Predictions of a model fitted to DFT for materials that may not exist (not first-principles results):

At the ML-r2SCAN level, Zn3Be4SiS7(310) surface (I-4) shows an ionization potential (IP) of 5.11 eV.